Output of a DFT surrogate for real and hypothetical materials (not first-principles results):

ML-r2SCAN run on Ti4Ni2P3 in Amm2 finished: cohesive energy E_c = 5.4 eV atom⁻¹
ML-r2SCAN run on BaMg4O3 in P4/mmm finished: Debye temperature T_D = 462 K
ML-r2SCAN+SOC run on TaP2NO10 in P1 finished: conduction-band spin splitting Δ_c = 1 meV
ML-r2SCAN run on Y2Rh2CuSi3 in Amm2 finished: ε_2 at 633 nm = 16
ML-r2SCAN run on MgGeN2 in I-42d finished: maximum e_31,f of a clamped film = 0.8 C/m²
ML-r2SCAN run on Na2Mg3CdHg2Pb2 in Fmmm finished: volume = 25 Å³/atom
ML-r2SCAN run on IrPdLa in P3m1 finished: minimum Drude plasma frequency over polarization directions = 2.7 eV
ML-r2SCAN+rVV10 run on amorphous Si42Y38C20 oxynitride with 44% N (remark: a learned potential made the glass) finished: avg. CN of cations = 4.9